# Predictions of a model fitted to DFT for real and hypothetical materials (not simulated directly)

- Al2 Ga1 Ni3 Sc6 (space group I$\bar{4}$, No. 82): ML-r2SCAN spin polarization at E$_F$ 11 %